Surrogate-model predictions

## Ir(100)/Bi2Al4O9(100)
ML-r2SCAN+rVV10 results
remark: this method failed a lab check: work of separation
ideal work of separation (W_sep): 0.74 J/m2

## Pnnm OsP2(010) on P3121 AlPO4(0001)
ML-r2SCAN+rVV10 results
ideal work of separation (W_sep): 1.19 J/m2